{"formula": "Mg2UIrO6", "sg": "R3", "xc": "ML-r2SCAN+U", "mh* [mₑ]": 3.8}
{"formula": "C12H14I2N4Pd2", "sg": "P2_1/c", "xc": "ML-r2SCAN+rVV10", "estimated Eg [eV]": 2.20}
{"formula": "Ta2Pd3Se8", "sg": "Pbam", "case": "fluorine-on-selenium substitution (F_Se), Δμ at the growth limit of lowest defect ΔHf", "xc": "ML-r2SCAN with HSE06 band edges", "remark": "further charges may be stable", "formation energy for EF in the middle of the band gap [eV]": 1.23}
{"formula": "SrZnGa2S5", "sg": "P21", "case": "(100) surface", "xc": "ML-r2SCAN+rVV10", "E_surf [J/m^2]": 0.61}